Ca2SiIr3 in P63/mmc | ML-r2SCAN | unscreened plasma frequency: 3.7 eV
Cu5Au6 in Immm | ML-r2SCAN | unscreened plasma frequency: 7.1 eV
Au2TaF3 in P1 | ML-r²SCAN+U | unscreened plasma frequency: 2.8 eV
orthorhombic Co1 Ir2 Nb1 in Cmcm, No. 63 | ML-r2SCAN | unscreened plasma frequency: 3.4 eV
orthorhombic Fe1 Hf1 Zr2 in Cmcm, No. 63 | ML-r2SCAN | unscreened plasma frequency: 2.7 eV
BaCa2Rh in P4/mmm | ML-r2SCAN | unscreened plasma frequency: 2.9 eV
rhombohedral Al3 Ni2 Pt1 in R-3m, No. 166 | ML-r2SCAN | unscreened plasma frequency: 6.0 eV
cubic Cr5 Ge5 Hf2 Ir5 Mn3 in F-43m, No. 216 | ML-r2SCAN | unscreened plasma frequency: 1.6 eV
tetragonal Al3 Co2 Ni1 in P4/mmm, No. 123 | ML-r2SCAN | unscreened plasma frequency: 4.6 eV
PtCu14Zn in Amm2 | ML-r2SCAN | unscreened plasma frequency: 6.2 eV
orthorhombic Mo1 Nb4 Rh5 in Pmmm, No. 47 | ML-r2SCAN | unscreened plasma frequency: 6.5 eV
monoclinic Ag2 Mg1 Pt8 in C2/m, No. 12 | ML-r2SCAN | unscreened plasma frequency: 3.4 eV
monoclinic Ag3 Cu9 Ge15 Ni5 Sr6 in P2, No. 3 | ML-r2SCAN | unscreened plasma frequency: 3.9 eV
CaY2Sb2Te in Immm | ML-r2SCAN | unscreened plasma frequency: 1.9 eV
FeRuAl2 in P2/m | ML-r2SCAN | unscreened plasma frequency: 2.5 eV
monoclinic As1 Be1 Zr2 in P21/m, No. 11 | ML-r2SCAN | unscreened plasma frequency: 3.5 eV